Surrogate-model predictions

Task: estimate the ML-predicted r²SCAN result for Mo-vacancy-assisted migration of Mo-site Sb in Mo.
Answer: migration barrier 1.73 eV

Task: estimate the surrogate HSE06 result for the Cr_i–Hf_Si center in quartz (SiO2) (P3221) (remark: shallow levels aren't counted).
Answer: transition level above valence band (+1/0) 4.54 eV

Task: estimate the estimated HSE06 result for the Cu_i–Cl_i center in rutile SnO2 (P42/mnm).
Answer: binding energy (positive if they attract) (Cl_i(+1) + Cu_i(+2) → Cl_i–Cu_i(+3)) -0.4 eV

Q: What does surrogate HSE06 give for the N_i–Be_Ga center in InGaZnO4 (P2/m) (ordered alloy structure) (remark: shallow levels aren't counted)?
A: The transition level below conduction band (+1/0) is 1.13 eV.

Q: What does estimated HSE06 give for the W_Zn–N_Te center in ZnTe?
A: The binding energy (positive if they attract) (Fermi level at the valence band's top) is 1.18 eV.

Task: estimate the estimated HSE06 result for the Y_Hf–Be_Zr center in HfZrO4 (Pc) (ordered alloy structure).
Answer: binding energy (positive if they attract) (Be_Zr(0) + Y_Hf(-1) → Be_Zr–Y_Hf(-1)) 1 eV

Q: What does ML-predicted HSE06 give for interstitial vanadium next to substitutional Si on the W site in 2H-WS2 (remark: shallow levels aren't counted)?
A: The transition level above valence band (+1/0) is 0.04 eV.

Q: What does estimated r²SCAN give for F interstitial migration in bixbyite Sc2O3 (Ia-3) (charge state -1)?
A: The migration barrier is 1.52 eV.